Estimated by a model fitted to DFT

With ML-predicted HSE06 hybrid DFT, we obtain for Hf-vacancy-assisted migration of Hf-site Y in monoclinic hafnia (charge state -5) a migration barrier of 2.91 eV. With ML-HSE06 hybrid DFT, we obtain for the Te_C–Ba_C pair in 4H-silicon carbide (P63mc) an E_bind for n-type limit, E_F = E_c (positive means attraction) of 0.59 eV. Calculations on the P_O–Fe_Zr pair in monoclinic zirconium dioxide with ML-predicted HSE06 hybrid DFT yield an E_bind for (Fe_Zr-P_O)^{3+} formed from Fe_Zr^{1-} + P_O^{4+} (positive means attraction) of 2.8 eV. With estimated HSE06 hybrid DFT, we obtain for the Mg_Al–C_Al pair in wurtzite aluminum nitride (P63mc) an E_bind for (C_Al-Mg_Al)^{4-} formed from C_Al^{3-} + Mg_Al^{1-} (positive means attraction) of -0.96 eV. With ML-HSE06 hybrid DFT, we obtain for the Pd_Si–Pd_Si pair in diamond cubic silicon (Fd-3m) (remark: shallow levels aren't counted) a (1-/2-) CTL above the VBM of 1.06 eV. Calculations on C on Al's site next to Li on Al's site in alpha-Al2O3 (R-3c) with surrogate HSE06 hybrid DFT yield an E_bind for (C_Al-Li_Al)^{2-} formed from C_Al^{0} + Li_Al^{2-} (positive means attraction) of 0.59 eV. With ML-HSE06 hybrid DFT, we obtain for the Cu_i–Hf_Ga pair in wurtzite gallium nitride an E_bind for n-type limit, E_F = E_c (positive means attraction) of 1.08 eV.